Estimates, from a fitted model

For each compound: ML-estimated point of fusion [K]; ML-estimated volume per atom [Å^3]
Cl$_{4}$CuIn 575, 25.3
gadolinium orthosilicate 2216, 13.29
GeH2Br2 (R-3m) 234, 23.3
DyMgAg$_{0.7}$In$_{0.3}$ 1115, 24.1
CrGe$_{2}$ 1200, 14.39
In$_{6}$KPd$_{4}$ 1098, 21.1
I$_{3}$InIrLi$_{2}$O$_{12}$ 923, 13.91
Br$_{2}$K$_{5}$N 798, 33.9
ZnBrCl 582, 27.8
Rh$_{3}$SSb$_{2}$Se 1286, 18.45
lithium aluminum disulfide 1498, 19.69
Ag$_{4}$In$_{23}$ 432, 24.6
CoIO4 922, 13.85
I2O7 465, 14.39
Ag$_{2}$Cl$_{3}$Cs 600, 28.8
AsF3 299, 16.48
CrNiGe 1302, 12.80
Cl$_{12}$Sn$_{2}$Zr 447, 29.5
KFeAs2O7 1191, 14.09
Si2Ge 1460, 20.8
As$_{2}$Mg 1026, 23.9
IrAu2 1641, 15.81
Te$_{3}$Tl 681, 32.9
BiCd$_{2}$O$_{6}$P 1287, 13.51